Estimates, from a fitted model

Typical value at room temperature, ML-estimated optical dielectric constant of Pb0.56Sn0.44Te: 39.2
Sample: Sb0.02Ru0.98S1.97. Known ML-estimated electronic permittivity: 14.